Values estimated by a neural network for materials that may not exist (not calculations).

## trigonal BaMg2P2(0001)/ilmenite-type CaSnO3(0001) junction
ML-r²SCAN+rVV10 results
remark: this method failed a lab check
work of interfacial separation: 1.14 J/m²